Values estimated by a neural network for real and hypothetical materials.

We ran ML-r2SCAN on W2B on Si(111), with segregated C and found that its interfacial energy is 1.70 J m⁻².